1. W2TcC3 (space group No. 9): ML-DFT (r2SCAN) phonon-limited resistivity at 300 K 24.3 μΩ cm
2. a-Se56Si26As15Sb3: ML-r2SCAN+rVV10 (remark: a learned potential made the glass) density 3.61 g/cm³